Neural-network predictions for real and hypothetical materials (not calculations).

At the ML-r2SCAN meta-GGA level, Ga4Cu2Ru [I4/mmm] shows an unscreened intraband plasma energy of 5.73 eV.